Surrogate-model predictions for possibly hypothetical materials.

With an ML model of the study of adsorption in HSE06 (starting from r2SCAN's structures), we obtain for Zr$_{2}$TiZn$_{6}$Si$_{6}$(151) surface in Cmcm, no. 63 an adsorption energy of CO by HSE06 of -1.2 eV. With ML-BEEF-vdW, on RPBE's structures, we obtain for TiZrO$_{2}$(100) surface in P4/mmm, no. 123 an adsorption energy of OH by BEEF-vdW of -2.0 eV.